Estimates from a network trained on simulations for materials that may not exist

Compound; Theory; Remark; Valence offset (film less substrate) [eV]
potassium tetrachloropalladate(II) (100) (P4/mmm)/silica(10-10) (P3_221) heterojunction; ML-r2SCAN+rVV10 with HSE06 band edges; -; 2.78
Fd-3m CoCr2O4(100) on P4/nmm BaZrN2(001); ML-r2SCAN+rVV10 with HSE06 band edges; -; -1.46
P4mm BaTiO3(100) on Pna21 CdP2(100); ML-r2SCAN+rVV10 with HSE06 band edges; -; -2.25
magnesium cyanamide (01-12) (R-3m)/germanium(100) (Fd-3m) heterojunction, coincidence cell 2; ML-r2SCAN+rVV10 with HSE06 band edges; -; -2.78
molybdenum trioxide (100) (Pnma)/aluminum phosphide (100) (F-43m) heterojunction, coincidence cell 2; ML-r2SCAN+rVV10 with HSE06 band edges; -; -2.07
P-3m1 SnS2(0001) on F-43m GaP(110); ML-r2SCAN+rVV10 with HSE06 band edges; -; -1.38
F-43m ZnS(110) on Pn-3m Cu2O(111); ML-r2SCAN+rVV10 with HSE06 band edges; -; -1.01
platinum diphosphide (110) (Pa-3)/sodium chloride (100) (Fm-3m) heterojunction; ML-r2SCAN+rVV10 with HSE06 band edges; -; 2.60
barium titanate (110) (P4mm)/KLaTe2(10-14) (R-3m) heterojunction; ML-r2SCAN+rVV10 with HSE06 band edges; -; -2.81
bismuth oxyselenide (101) (I4/mmm)/barium oxide (100) (Fm-3m) heterojunction; ML-r2SCAN+rVV10 with HSE06 band edges; -; 0.59
Ho2O2Se(01-11) (P-3m1)/aluminum antimonide (110) (F-43m) heterojunction; ML-r2SCAN+rVV10 with HSE06 band edges; 4f levels left out; -1.41
P63/mmc MgMoN2(0001) on 4H SiC(10-10), fit 3; ML-r2SCAN+rVV10 with HSE06 band edges; -; 1.89
barium hydride iodide (001) (P4/nmm)/thallium hexachloroplatinate (110) (Fm-3m) heterojunction; ML-r2SCAN+rVV10 with HSE06 band edges; -; 1.58
magnesium oxide (100) (Fm-3m)/potassium tetrachloropalladate(II) (111) (P4/mmm) heterojunction; ML-r2SCAN+rVV10 with HSE06 band edges; -; 0.89
strontium telluride (100) (Fm-3m)/zirconium oxysulfide (100) (P2_13) heterojunction; ML-r2SCAN+rVV10 with HSE06 band edges; -; 1.36
TaRuSb(110) (F-43m)/silicon(100) (Fd-3m) heterojunction, coincidence cell 3; ML-r2SCAN+rVV10 with HSE06 band edges; -; -0.14
copper aluminum oxide (11-20) (R-3m)/alumina(100) (C2/m) heterojunction; ML-r2SCAN+rVV10 with HSE06 band edges; -; 2.49
NaTmS2(10-14) (R-3m)/BaCu2S2(100) (Pnma) heterojunction; ML-r2SCAN+rVV10 with HSE06 band edges; 4f levels left out; -1.27
MgAl2C2(0001) (P-3m1)/copper gallium diselenide (110) (I-42d) heterojunction; ML-r2SCAN+rVV10 with HSE06 band edges; -; 0.15
strontium chloride (110) (Fm-3m)/boron nitride (110) (F-43m) heterojunction; ML-r2SCAN+rVV10 with HSE06 band edges; -; -0.36
strontium hafnate (010) (Pnma)/titanium dioxide (112) (I4_1/amd) heterojunction; ML-r2SCAN+rVV10 with HSE06 band edges; -; 0.56
CaAgP(0001) (P-62m)/Ag2BaS2(0001) (P-3m1) heterojunction; ML-r2SCAN+rVV10 with HSE06 band edges; -; 1.96
silicon(110) (Fd-3m)/Mg3Nb6O11(0001) (P-3m1) heterojunction; ML-r2SCAN+rVV10 with HSE06 band edges; -; -0.05
zinc telluride (110) (F-43m)/germanium(110) (Fd-3m) heterojunction, coincidence cell 3; ML-r2SCAN+rVV10 with HSE06 band edges; -; -0.96
Pnma CaZrO3(100) on I222 Ag2BaSnS4(001); ML-r2SCAN+rVV10 with HSE06 band edges; -; -2.81
copper germanium sulfide (010) (Cc)/Ga2AsP(100) (P-4m2) [zincblende (110)] heterojunction; ML-r2SCAN+rVV10 with HSE06 band edges; -; 0.12
lithium orthotantalate (001) (C2/c)/zinc chromite (100) (Fd-3m) heterojunction, coincidence cell 2; ML-r2SCAN+rVV10 with HSE06 band edges; -; -0.18
strontium hydride chloride (001) (P4/nmm)/Mg4Nb2O9(0001) (P-3c1) heterojunction; ML-r2SCAN+rVV10 with HSE06 band edges; -; -0.33
zirconium trisulfide (001) (P2_1/m)/strontium disulfide (112) (I4/mcm) heterojunction; ML-r2SCAN+rVV10 with HSE06 band edges; -; -1.65
Sr3Sn2O7(100) (Cmcm)/molybdenum ditelluride (0001) (P6_3/mmc) heterojunction; ML-r2SCAN+rVV10 with HSE06 band edges; -; -0.75
strontium hydride bromide (001) (P4/nmm)/dicalcium silicate (110) (Pnma) heterojunction; ML-r2SCAN+rVV10 with HSE06 band edges; -; 0.39
magnesium oxide (100) (Fm-3m)/InGaP2(001) (P-4m2) [zincblende (100)] heterojunction; ML-r2SCAN+rVV10 with HSE06 band edges; -; -2.56